A fitted model's guesses:

ML-r²SCAN run on amorphous cobalt-phosphorus (91 at.% Co and 9 at.% P) (remark: a learned potential made the glass) finished: formation energy = 0.02 eV/atom
ML-r2SCAN on a learned potential's paths run on Bi2MgO4 (P4/ncc), O migration by the vacancy mechanism, charge: -2, path: the easiest finished: migration barrier = 0.58 eV
ML-r²SCAN run on Ag1 As1 Sc1 Y1 (#160) finished: formation energy = -0.87 eV/atom
ML-r2SCAN+rVV10 with HSE06 band edges run on tetragonal CrO2(100) on rhombohedral Ga7Te10(01-12) (remark: this method failed a lab check) finished: electron barrier = 1.32 eV
ML-r2SCAN+rVV10 run on As1 Bi3 Te2 Tl8 (#5) finished: bulk modulus = 27.4 GPa
ML-HSE06 + SOC run on InGaAs (In fraction 0.5625)/InP grown on Si(110) (remark: this method failed a lab check) finished: electron barrier from the first layer into the second = 0.11 eV
ML-r2SCAN+rVV10 run on BiCu3O4 (Pbcm) finished: electron effective mass = 2.31 m_e
ML-r²SCAN run on amorphous Si22.5La6.4Ta4.7O66.4 (remark: a learned potential made the glass) finished: estimated gap with tail states = 4.20 eV
ML-r²SCAN run on As6 Mg1 W5 (#11) finished: bulk modulus = 143 GPa
ML-r²SCAN run on H6 Na3 Os1 (#62) finished: shear modulus = 18.9 GPa
ML-r²SCAN run on amorphous SiO2/HfO2 interface modified by an oxide layer of 75 at.% Sr and 25 at.% Al on a cation basis (remark: a learned potential made the glass; this method failed a lab check; the HfO2 is largely crystalline) finished: threshold shift = -0.889 V
ML-r²SCAN run on P2 Re1 (#12) finished: formation energy = -0.42 eV/atom
ML-r²SCAN run on amorphous Si20.3Al8.7Sr8.7O62.3 (remark: a learned potential made the glass) finished: static dielectric constant = 6.93
ML-r2SCAN+rVV10 with HSE06 band edges run on cubic ScPt3(110) on tetragonal CuInS2(110) (remark: this method failed a lab check) finished: electron barrier = 0.21 eV
an ML model of a learned potential run on amorphous Al50Si50 oxynitride with 33% N finished: density = 2.79 g/cm³
ML-r2SCAN+rVV10 run on amorphous In20.8Si9.9W4.6O64.7 (remark: a learned potential made the glass) finished: formation energy = -2.21 eV/atom